{"formula": "amorphous Ge20Sb13Te58Se9", "xc": "ML-r2SCAN with HSE06's shift", "remark": "a learned potential made the glass; this method failed a lab check", "estimated Tauc gap [eV]": 0.6}
{"formula": "amorphous N50Zr38Al12 oxide", "xc": "ML-r2SCAN with HSE06's shift", "remark": "a learned potential made the glass; this method failed a lab check", "estimated Tauc gap [eV]": 4.3}
{"formula": "GeAsSeS glass (atomic ratio Ge:As:Se:S = 32:24:40:4)", "xc": "ML-r2SCAN with HSE06's shift", "remark": "a learned potential made the glass; this method failed a lab check", "estimated Tauc gap [eV]": 1.1}
{"formula": "amorphous Sn38Se24S38", "xc": "ML-r2SCAN with HSE06's shift", "remark": "a learned potential made the glass; this method failed a lab check", "estimated Tauc gap [eV]": 1.2}
{"formula": "amorphous Co65Hf35 oxide", "xc": "ML-r2SCAN with HSE06's shift", "remark": "a learned potential made the glass; this method failed a lab check", "estimated Tauc gap [eV]": 4.0}
{"formula": "AlTeS glass (atomic ratio Al:Te:S = 14:32:54)", "xc": "ML-r2SCAN with HSE06's shift", "remark": "a learned potential made the glass; this method failed a lab check", "estimated Tauc gap [eV]": 0.8}
{"formula": "W–Mg–Al–Si–O glass (11.5 at.% W, 8.8 at.% Mg, 7.8 at.% Al, 5.7 at.% Si and 66.3 at.% O)", "xc": "ML-r2SCAN with HSE06's shift", "remark": "a learned potential made the glass; this method failed a lab check", "estimated Tauc gap [eV]": 4.6}
{"formula": "Si–K–O glass (30.8 at.% Si, 5 at.% K and 64.2 at.% O)", "xc": "ML-r2SCAN with HSE06's shift", "remark": "a learned potential made the glass; this method failed a lab check", "estimated Tauc gap [eV]": 7.0}
{"formula": "Sr–Si–Zr–O glass (22 at.% Sr, 13.8 at.% Si, 4.9 at.% Zr and 59.3 at.% O)", "xc": "ML-r2SCAN with HSE06's shift", "remark": "a learned potential made the glass; this method failed a lab check", "estimated Tauc gap [eV]": 5.6}
{"formula": "Si–Ge–Mg–O glass (15.1 at.% Si, 14.7 at.% Ge, 5.3 at.% Mg and 64.9 at.% O)", "xc": "ML-r2SCAN with HSE06's shift", "remark": "a learned potential made the glass; this method failed a lab check", "estimated Tauc gap [eV]": 5.1}
{"formula": "Al–Hf–Zr–O glass (26 at.% Al, 8.3 at.% Hf, 3.4 at.% Zr and 62.3 at.% O)", "xc": "ML-r2SCAN with HSE06's shift", "remark": "a learned potential made the glass; this method failed a lab check", "estimated Tauc gap [eV]": 5.7}
{"formula": "Zr–Hf–La–O glass (19.9 at.% Zr, 8.9 at.% Hf, 5.5 at.% La and 65.8 at.% O)", "xc": "ML-r2SCAN with HSE06's shift", "remark": "a learned potential made the glass; this method failed a lab check", "estimated Tauc gap [eV]": 5.2}
{"formula": "Bi–Te–Si–Hf–O glass (10.9 at.% Bi, 9.8 at.% Te, 7.4 at.% Si, 7 at.% Hf and 64.9 at.% O)", "xc": "ML-r2SCAN with HSE06's shift", "remark": "a learned potential made the glass; this method failed a lab check", "estimated Tauc gap [eV]": 3.9}
{"formula": "non-crystalline LaGeB (atomic ratio La:Ge:B = 87:7:6)", "xc": "ML-r2SCAN with HSE06's shift", "remark": "a learned potential made the glass; this method failed a lab check", "estimated Tauc gap [eV]": 2.2}
{"formula": "GaGeS glass (atomic ratio Ga:Ge:S = 17:28:55)", "xc": "ML-r2SCAN with HSE06's shift", "remark": "a learned potential made the glass; this method failed a lab check", "estimated Tauc gap [eV]": 1.8}
{"formula": "amorphous Ti52Te48 oxide", "xc": "ML-r2SCAN with HSE06's shift", "remark": "a learned potential made the glass; this method failed a lab check", "estimated Tauc gap [eV]": 3.6}
{"formula": "GeSiAsSe glass (atomic ratio Ge:Si:As:Se = 6:9:8:77)", "xc": "ML-r2SCAN with HSE06's shift", "remark": "a learned potential made the glass; this method failed a lab check", "estimated Tauc gap [eV]": 1.7}
{"formula": "Sn–Zn–Al–O glass (24 at.% Sn, 11.6 at.% Zn, 1.9 at.% Al and 62.5 at.% O)", "xc": "ML-r2SCAN with HSE06's shift", "remark": "a learned potential made the glass; this method failed a lab check", "estimated Tauc gap [eV]": 2.2}
{"formula": "Zr–Ba–Nb–O glass (22.8 at.% Zr, 13.1 at.% Ba, 1.5 at.% Nb and 62.5 at.% O)", "xc": "ML-r2SCAN with HSE06's shift", "remark": "a learned potential made the glass; this method failed a lab check", "estimated Tauc gap [eV]": 5.1}
{"formula": "Al–Nb–O glass (27.3 at.% Al, 9.1 at.% Nb and 63.6 at.% O)", "xc": "ML-r2SCAN with HSE06's shift", "remark": "a learned potential made the glass; this method failed a lab check", "estimated Tauc gap [eV]": 4.4}
{"formula": "amorphous Hf88Lu7La5 oxide", "xc": "ML-r2SCAN with HSE06's shift", "remark": "a learned potential made the glass; this method failed a lab check", "estimated Tauc gap [eV]": 5.5}
{"formula": "Si–Ba–O–N glass (23.4 at.% Si, 21.6 at.% Ba, 28 at.% O and 26.9 at.% N)", "xc": "ML-r2SCAN with HSE06's shift", "remark": "a learned potential made the glass; this method failed a lab check", "estimated Tauc gap [eV]": 3.6}
{"formula": "GaGeTe glass (atomic ratio Ga:Ge:Te = 16:41:43)", "xc": "ML-r2SCAN with HSE06's shift", "remark": "a learned potential made the glass; this method failed a lab check", "estimated Tauc gap [eV]": 0.5}
{"formula": "Hf–Zr–Al–O glass (19.2 at.% Hf, 9.3 at.% Zr, 5.8 at.% Al and 65.7 at.% O)", "xc": "ML-r2SCAN with HSE06's shift", "remark": "a learned potential made the glass; this method failed a lab check", "estimated Tauc gap [eV]": 5.3}